# Surrogate-model predictions for real and hypothetical materials

crystal, theory, remark, ΔVth [V]
amorphous SiO2/HfO2 with an oxide layer of 75% Y and 25% Tc, ML-DFT-r2SCAN, a learned potential made the glass; this method failed a lab check; the HfO2 is largely crystalline, -0.362
amorphous SiO2/HfO2 with an oxide layer of 75% Y and 25% U, ML-DFT-r2SCAN, a learned potential made the glass; this method failed a lab check; the HfO2 is largely crystalline, -0.282
"a-SiO2/(Ac,In)Ox/a-HfO2 (Ac:In = 75:25 in the interlayer)", ML-DFT-r2SCAN, a learned potential made the glass; this method failed a lab check; the HfO2 is largely crystalline, -0.548
"a-SiO2/(Tc,Te)Ox/a-HfO2 (Tc:Te = 75:25 in the interlayer)", ML-DFT-r2SCAN, a learned potential made the glass; this method failed a lab check; the HfO2 is largely crystalline, -0.337